Estimated by a model fitted to DFT

Formula & Functional & Remark & W_sep [J m⁻²] \\
\hline
Cmcm YSi(001) on P63mc ZnO(10-10) & estimated r²SCAN+rVV10 & this method failed a lab check: work of separation & 2.39 \\
F-43m ZnS(110) on C2/c BiVO4(010) & estimated r²SCAN+rVV10 & - & 0.61 \\
hexagonal La10Si8O3 (10-10)/cubic Ir (111) interface & estimated r²SCAN+rVV10 & - & 3.85 \\
orthorhombic Si2N2O (110)/triclinic Ca2V2O7 (100) interface & estimated r²SCAN+rVV10 & - & 1.96 \\
hexagonal Nb4AlC3 (0001)/cubic Nb3Pt (111) interface & estimated r²SCAN+rVV10 & - & 4.13 \\
K(110) on NaTaO3(001) (orthorhombic perovskite structure) & estimated r²SCAN+rVV10 & this method failed a lab check: a work of adhesion's change between two substrates & 0.77 \\
CuAu (101)–HfGeO4 (112) interface & estimated r²SCAN+rVV10 & this method failed a lab check: a work of adhesion's change between two substrates & 1.16 \\
cubic SnF3 (111)/zircon-type NbBO4 (100) interface & estimated r²SCAN+rVV10 & - & 0.68 \\
cubic CoSi (100)/hexagonal SrAgP (10-12) interface & estimated r²SCAN+rVV10 & this method failed a lab check: work of separation & 1.74 \\
Cmcm CaSO4(010) on Pnma Sr3GeO(010) & estimated r²SCAN+rVV10 & - & 1.08 \\
wurtzite-stannite Cu2MgSiS4 (010)/orthorhombic Li2PdO2 (001) interface & estimated r²SCAN+rVV10 & - & 0.4 \\
Ccce AuSn4(010) on P4/mmm MnPt(001) & estimated r²SCAN+rVV10 & - & 2.75 \\
tetragonal Zr2Ni (101)/cubic GeTe (100) interface & estimated r²SCAN+rVV10 & this method failed a lab check: work of separation & 2.91 \\
Ca (001)–zinc blende-type BN (110) interface & estimated r²SCAN+rVV10 & this method failed its lab check & 1.42 \\
delafossite PtCoO2 (0001)/rhombohedral CaMgC2O6 (10-11) interface & estimated r²SCAN+rVV10 & this method failed a lab check: work of separation & 1.19 \\
tetragonal CdSnAs2 (100)/tetragonal AgGaSe2 (101) interface & estimated r²SCAN+rVV10 & - & 0.68 \\
monoclinic ZrTe3 (10-1)/tetragonal RuIn3 (101) interface & estimated r²SCAN+rVV10 & this method failed a lab check: work of separation & 1.28 \\
Im-3m Ta(111) on I4/mmm Th2N2Te(101) & estimated r²SCAN+rVV10 & this method failed a lab check: work of separation & 2.02 \\
Fm-3m YP(100) on Fd-3m HfMo2(100) & estimated r²SCAN+rVV10 & - & 2.43 \\
body-centered cubic Nb (110)/B2 TmTl (110) interface & estimated r²SCAN+rVV10 & - & 2.83 \\
cubic Ca (111)/tetragonal CoSn2 (101) interface & estimated r²SCAN+rVV10 & - & 1.74 \\
P6/mmm ScB2(11-20) on P42/nmc ZrO2(001) & estimated r²SCAN+rVV10 & this method failed a lab check: work of separation & 1.94 \\
P4/mmm NbIr(100) on P21/c LaTaO4(100) & estimated r²SCAN+rVV10 & this method failed a lab check: work of separation & 2.21 \\
tetragonal CoPt (100)/hexagonal Mo2GaC (0001) interface & estimated r²SCAN+rVV10 & - & 5.27 \\